Cl6 Na2 Te1 (space group R32) by ML-r2SCAN+rVV10 -> electron effective mass 1.9 m_e
Na9MgTlCl12 (sodium magnesium thallium chloride) (space group P63/m) by ML-r2SCAN+rVV10 -> electron effective mass 1.4 m_e
MgY2H8 (magnesium yttrium hydride) (space group Immm) by ML-r²SCAN -> electron effective mass 0.7 m_e
AcScN2 (actinium scandium nitride) (space group Pmc21) by ML-HSE06 with spin-orbit coupling where it matters, over all directions -> electron effective mass 0.5 m_e
RbCrTe2 (rubidium chromium telluride) (space group R3m) by ML-r2SCAN+rVV10 -> electron effective mass 0.6 m_e
Ge1 Li4 O6 Si1 (space group Pmn21) by ML-r²SCAN -> electron effective mass 0.6 m_e
B2 Cl1 H8 P1 (space group C2/c) by ML-r2SCAN+rVV10 -> electron effective mass 1.2 m_e
Cs3K3HgF8 (cesium potassium mercury fluoride) (space group R-3m) by ML-r²SCAN -> electron effective mass 0.8 m_e